# ML estimates (not calculations)

At the ML-r2SCAN meta-GGA level, LiThIr4(111) surface (F-43m, cubic) shows a surface energy γ of 1.90 J/m2.

According to ML-r²SCAN with HSE06 band edges, a potassium dopant on a strontium site in SrMg3SiN4 (I4_1/a, tetragonal) (remark: further charges may be stable) has a (0/1-) defect level above the top of the valence band of 0.67 eV.